Estimated by a model fitted to DFT

Pa-3 FeS2(100) on Fm-3m TbN(100) by ML-predicted r2SCAN+rVV10 → interface separation energy 1.1 J m⁻²
WC (10-11) [P-6m2] on an Y2BiO2 (001) [I4/mmm] substrate by ML-predicted r2SCAN+rVV10 → interface separation energy 2.8 J m⁻²
CoSn2 (101) [I4/mcm] on a Nb5Se4 (100) [I4/m] substrate by ML-predicted r2SCAN+rVV10 → interface separation energy 0.8 J m⁻²
Fm-3m ZrC(100) on Pm-3n V3Sb(100) by ML-predicted r2SCAN+rVV10 → interface separation energy 3.5 J m⁻²
ZrTe (11-20) [P-6m2] on a W (110) [Im-3m] substrate by ML-predicted r2SCAN+rVV10 → interface separation energy 2.6 J m⁻²
R-3m PdCoO2(0001) on P63/mmc Co(0001) by ML-predicted r2SCAN+rVV10 → interface separation energy 4.6 J m⁻²
Pm-3m TiTc(100) on R-3c AlF3(01-12) by ML-predicted r2SCAN+rVV10 (remark: this method failed a lab check: work of separation) → interface separation energy 0.7 J m⁻²
Ta2N (10-10) [P-31m] on a C (100) [Fd-3m] substrate by ML-predicted r2SCAN+rVV10 (remark: this method failed a lab check: work of separation) → interface separation energy 4.1 J m⁻²
Fm-3m Pt(100) on Cmcm SnSe(111) by ML-predicted r2SCAN+rVV10 (remark: this method failed a lab check: work of separation) → interface separation energy 2.3 J m⁻²
TaNi2 (110) [I4/mmm] on a BaF2 (111) [Fm-3m] substrate by ML-predicted r2SCAN+rVV10 (remark: this method failed a lab check: work of separation) → interface separation energy 1.6 J m⁻²
TaN-terminated TaN (0001) (ε-TaN structure) covered by Pd (001) by ML-predicted r2SCAN+rVV10 (remark: this method has passed no lab check, and failed one on pairs that react) → work of interfacial separation per unit area 2.6 J m⁻²
Ta (100) [Im-3m] on a MoO2 (100) [P42/mnm] substrate by ML-predicted r2SCAN+rVV10 → interface separation energy 3.2 J m⁻²
Ir2Si (001) [Pnma] on a SrNb2O6 (010) [P21/c] substrate by ML-predicted r2SCAN+rVV10 (remark: this method failed a lab check: work of separation) → interface separation energy 1.5 J m⁻²
Nb3Au (110) [Pm-3n] on a BiO2 (111) [C2/c] substrate by ML-predicted r2SCAN+rVV10 (remark: this method failed a lab check: work of separation) → interface separation energy 6.8 J m⁻²
CdCl2 (0001) [R-3m] on a PbI2 (0001) [P63mc] substrate by ML-predicted r2SCAN+rVV10 → interface separation energy 0.2 J m⁻²
InTe (100) [Fm-3m] on a RbF (100) [Fm-3m] substrate by ML-predicted r2SCAN+rVV10 (remark: this method failed a lab check: work of separation) → interface separation energy 0.3 J m⁻²
TiH2 (101) [I4/mmm] on a BiGaO3 (001) [Pcca] substrate by ML-predicted r2SCAN+rVV10 (remark: this method failed a lab check: work of separation) → interface separation energy 1.1 J m⁻²
Nb3Sn (110) [Pm-3n] on a PrPt2 (110) [Fd-3m] substrate by ML-predicted r2SCAN+rVV10 → interface separation energy 4.7 J m⁻²
F-43m BAs(110) on C2/m MgV2O6(001) by ML-predicted r2SCAN+rVV10 → interface separation energy 1.3 J m⁻²
FeAl6 (001) [Cmcm] on a BaZnF4 (010) [Cmc21] substrate by ML-predicted r2SCAN+rVV10 (remark: this method failed a lab check: work of separation) → interface separation energy 0.6 J m⁻²
MgPd (110) [Pm-3m] on a Fe4N (100) [Pm-3m] substrate by ML-predicted r2SCAN+rVV10 → interface separation energy 2.8 J m⁻²
CoSn2 (110) [I4/mcm] on a Fe4N (111) [Pm-3m] substrate by ML-predicted r2SCAN+rVV10 → interface separation energy 3.5 J m⁻²
P213 RhSi(110) on P21/m ZrS3(001) by ML-predicted r2SCAN+rVV10 (remark: this method failed a lab check: work of separation) → interface separation energy 0.9 J m⁻²
Ta2GaC (0001) [P63/mmc] on a Nb5B6 (010) [Cmmm] substrate by ML-predicted r2SCAN+rVV10 → interface separation energy 4.9 J m⁻²
V3Sb (110) [Pm-3n] on an AlInP2 (112) [P-4m2] [zincblende (110)] substrate by ML-predicted r2SCAN+rVV10 (remark: this method failed a lab check: work of separation) → interface separation energy 3.7 J m⁻²
NdZn (110) [Pm-3m] on a PtSn2 (110) [Fm-3m] substrate by ML-predicted r2SCAN+rVV10 → interface separation energy 2.2 J m⁻²
ScN (001) (rock salt structure) covered by Pd (001) by ML-predicted r2SCAN+rVV10 (remark: this method failed its lab check) → work of interfacial separation per unit area 2.1 J m⁻²
Au (111) [Fm-3m] on a ScPt (111) [Pm-3m] substrate by ML-predicted r2SCAN+rVV10 → interface separation energy 3.2 J m⁻²
ScRh3 (100) [Pm-3m] on a LiF (100) [Fm-3m] substrate by ML-predicted r2SCAN+rVV10 (remark: this method failed a lab check: work of separation) → interface separation energy 0.9 J m⁻²
Zr2Se (010) [Pnnm] on a HoNiSb (110) [F-43m] substrate by ML-predicted r2SCAN+rVV10 (remark: this method failed a lab check: work of separation) → interface separation energy 2.1 J m⁻²
YH2 (110) [Fm-3m] on a NaMgF3 (010) [Pnma] substrate by ML-predicted r2SCAN+rVV10 (remark: this method failed a lab check: work of separation) → interface separation energy 1 J m⁻²
HfH2 (101) [I4/mmm] on a Nb5Se4 (110) [I4/m] substrate by ML-predicted r2SCAN+rVV10 → interface separation energy 1.5 J m⁻²